Estimated by a model fitted to DFT

formula, symmetry, case, theory, remark, result
magnesium oxide, Fm3̄m, nearest-neighbor Kᵢ–Mgᵢ pair, estimated HSE06, -, binding energy of the complex for neutral pair from neutral constituents (energy cost of separating the pair) 0.39 eV
4H-silicon carbide, -, defect pair of an In-for-Si substitution and a vanadium-for-Si substitution, surrogate HSE06, -, binding energy of the complex for E_F at the CBM (energy cost of separating the pair) -0.42 eV
fcc aluminium, Fm-3m, vacancy-mediated Bi diffusion on the Al sublattice, ML-estimated r2SCAN, -, migration barrier 0.99 eV
rutile SnO2, P42/mnm, As on O's site next to Nb on Sn's site, estimated HSE06, -, binding energy of the complex for E_F at midgap (energy cost of separating the pair) 0.12 eV
alpha-Al2O3, R-3c, B on Al's site next to a vacancy of O, ML-HSE06, shallow levels aren't counted, E(−/2−) - E_VBM 7.03 eV
monoclinic zirconia, P2₁/c, nearest-neighbor N(O)–Kᵢ pair, surrogate HSE06, -, binding energy of the complex for N(O)[5+] + Kᵢ[+] → (N(O)-Kᵢ)[6+] (energy cost of separating the pair) -0.34 eV
quartz (silica), P3₂21, nearest-neighbor K(Si)–Kᵢ pair, estimated HSE06, shallow levels aren't counted, E(+/0) - E_VBM 0.99 eV
diamond cubic silicon, Fd3̄m, nearest-neighbor N(Si)–Feᵢ pair, ML-HSE06, shallow levels aren't counted, E_CBM - E(+/0) 0.7 eV
gallium arsenide, F4̄3m, "diffusion of the S(As)-V(As) complex, zinc-blende, net charge 0", ML-HSE06, -, migration barrier 2.56 eV
HfO2, P21/c, "As migration by the vacancy mechanism, monoclinic, on O's site, paired with a vacancy of O, charge -1", estimated r2SCAN, -, migration barrier 3.3 eV
2H-tungsten disulfide, -, nearest-neighbor Ti(W)–Wᵢ pair, ML-estimated HSE06, -, binding energy of the complex for neutral pair from neutral constituents (energy cost of separating the pair) 3.76 eV
A-type lanthanum oxide, -, nearest-neighbor S(O)–Oᵢ pair, ML-predicted HSE06, -, binding energy of the complex for neutral pair from neutral constituents (energy cost of separating the pair) 1.35 eV
cubic boron arsenide, -, nearest-neighbor Li(B)–W(B) pair, ML-estimated HSE06, -, binding energy of the complex for neutral pair from neutral constituents (energy cost of separating the pair) 2.52 eV
zincite (ZnO), -, B on Zn's site next to Ga on Zn's site, estimated HSE06, -, binding energy of the complex for B(Zn)[+] + Ga(Zn)[+] → (B(Zn)-Ga(Zn))[2+] (energy cost of separating the pair) -0.47 eV
rhombohedral lanthanum aluminate, R3̄c, nearest-neighbor Be(La)–Ge(La) pair, estimated HSE06, shallow levels aren't counted, E(+/0) - E_VBM 0.67 eV
HZO, Pc, "nearest-neighbor Mg(Hf)–Mn(Hf) pair, ordered arrangement of the alloy atoms", estimated HSE06, -, binding energy of the complex for Mg(Hf)[2−] + Mn(Hf)[0] → (Mg(Hf)-Mn(Hf))[2−] (energy cost of separating the pair) 0.17 eV
diamond-cubic germanium, -, nearest-neighbor Ga(Ge)–Mnᵢ pair, ML-estimated HSE06, -, binding energy of the complex for Ga(Ge)[−] + Mnᵢ[2+] → (Ga(Ge)-Mnᵢ)[+] (energy cost of separating the pair) 0.83 eV
c-indium oxide, -, nearest-neighbor W(In)–Crᵢ pair, estimated HSE06, -, binding energy of the complex for W(In)[3+] + Crᵢ[3+] → (W(In)-Crᵢ)[6+] (energy cost of separating the pair) -2.63 eV
anatase titanium dioxide, -, nearest-neighbor N(O)–Sn(Ti) pair, ML-predicted HSE06, shallow levels aren't counted, E(5+/−) - E_VBM 2.13 eV
molybdenite (molybdenum disulfide), P6₃/mmc, nearest-neighbor Be(Mo)–Se(S) pair, ML-predicted HSE06, -, binding energy of the complex for Be(Mo)[0] + Se(S)[0] → (Be(Mo)-Se(S))[0] (energy cost of separating the pair) 0.29 eV
carbon, Fd3̄m, nearest-neighbor Ge(C)–Oᵢ pair, ML-estimated HSE06, shallow levels aren't counted, E(+/0) - E_VBM 0.24 eV
yttrium oxide, Ia3̄, "diffusion of the Nb(Y)-V(Y) complex, bixbyite, singly negative", surrogate HSE06, -, migration barrier 3.28 eV
CuAu-type InGaAs₂, -, "nearest-neighbor Be(Ga)–Feᵢ pair, ordered arrangement of the alloy atoms", estimated HSE06, -, binding energy of the complex for Be(Ga)[−] + Feᵢ[+] → (Be(Ga)-Feᵢ)[0] (energy cost of separating the pair) 0.54 eV
beta-silicon nitride, -, nearest-neighbor Ag(Si)–B(Si) pair, ML-estimated HSE06, -, binding energy of the complex for Ag(Si)[−] + B(Si)[−] → (Ag(Si)-B(Si))[2−] (energy cost of separating the pair) 0.19 eV
AlN, P63mc, "Br migration by the vacancy mechanism, wurtzite, on N's site, paired with a vacancy of N, charge +3", ML-HSE06, -, migration barrier 4.53 eV
YAG, Ia3̄d, "Cr hopping between interstitial positions, garnet, triply positive", ML-predicted r2SCAN, -, migration barrier 1.17 eV
beta-gallium oxide, -, nearest-neighbor Fe(Ga)–W(Ga) pair, ML-estimated HSE06, shallow levels aren't counted, E(3+/2+) - E_VBM 1.67 eV
zinc-blende SiGe, F4̄3m, "defect pair of a vanadium-for-Si substitution and an interstitial vanadium atom, ordered arrangement of the alloy atoms", ML-predicted HSE06, -, binding energy of the complex for neutral pair from neutral constituents (energy cost of separating the pair) 1.41 eV
wurtzite gallium nitride, -, nearest-neighbor As(N)–W(Ga) pair, ML-estimated HSE06, shallow levels aren't counted, E(2+/+) - E_VBM 1.82 eV
nickel monosilicide, Pnma, "diffusion of the Al(Si)-V(Si) complex, orthorhombic", ML-estimated r2SCAN, -, migration barrier 1.61 eV
zinc-blende ZnS, F4̄3m, nearest-neighbor Se(S)–Si(S) pair, estimated HSE06, shallow levels aren't counted, E(−/2−) - E_VBM 2.08 eV
ZB indium phosphide, -, nearest-neighbor Be(In)–Sr(In) pair, ML-predicted HSE06, -, binding energy of the complex for Be(In)[−] + Sr(In)[−] → (Be(In)-Sr(In))[2−] (energy cost of separating the pair) -0.03 eV